Crystal; Space group; Method; Result
WRuCu2; Amm2, orthorhombic; ML-DFT-r2SCAN; vF,rms 4.43 ×10⁵ m/s
AlTi2V2S8; P1, triclinic; ML-r²SCAN, of the electrons alone, at long wavelengths; n_max − n_min 0.534